| compound | symmetry | case | method | remark | result |
|---|---|---|---|---|---|
| YPd3(100) on ZnP2(001) | - | - | ML-r²SCAN+rVV10 | this method failed a lab check | work of separation 2.2 J/m^2 |
| Tc6GeSi | P4/mmm, no. 123 | Ge/Si site exchange, charge: 0 | ML-DFT (r2SCAN) | - | formation energy of a close antisite pair -0.1 eV |
| crystalline Ni3Ir on amorphous SiO2 | - | - | ML-DFT (r2SCAN) | a learned potential made the glass; this method failed a lab check | eWF 4.8 eV |
| Sc6MgRu5 | Immm | (100) surface | ML-DFT (r2SCAN) | - | vacuum work function 3.9 eV |
| Ti4Al3Fe10Si3 (01-12) surface | R3m, no. 160 | - | ML-DFT (PBEsol) | - | surface energy σ 3.0 J/m^2 |
| Bi2Sb4Te9 | P-3m1, no. 164 | point defect Pb_{Bi}, at the allowed chemical potentials that minimize its formation energy | ML-r²SCAN with HSE06 band edges | further charges may be stable | formation energy (E_F = E_g/2) -0.2 eV |
| amorphous Cr88P12 oxide | - | - | ML-r²SCAN with HSE06's shift | a learned potential made the glass; this method failed a lab check | estimated band gap energy by the Tauc method 3.7 eV |
| Sn2SeS | P2_1/m, no. 11 | S/Se site exchange, charge: 0 | ML-r²SCAN+rVV10 | - | formation energy of a close antisite pair 0.0 eV |